Rough figures, taken from calculations and perturbed at random

molybdenite (MoS₂) (P6₃/mmc), O_S–P_S pair | approximate hybrid DFT (HSE06) | (−/0) defect level below the bottom of the conduction band: 1.4 eV
rutile TiO₂ (P4₂/mnm), Mg_Ti–Mg_Ti pair | approximate hybrid DFT (HSE06) (remark: sensitive to the host's soft mode; Mg_Ti–Mg_Ti(-4) may not be converged) | binding energy of the complex (> 0 is attractive) for E_F at midgap: -0.04 eV
theta-Al₂O₃ (C2/m), F_O–Va_Al pair | approximate hybrid DFT (HSE06) | (2−/−) defect level above the top of the valence band: 1.29 eV
InGaZnO4 (P2/m), vacancy of Zn next to interstitial H, an ordered alloy | approximate hybrid DFT (HSE06) (remark: the host may rearrange around v_Zn–H_i(+1)) | (−/+) defect level above the top of the valence band: 0.91 eV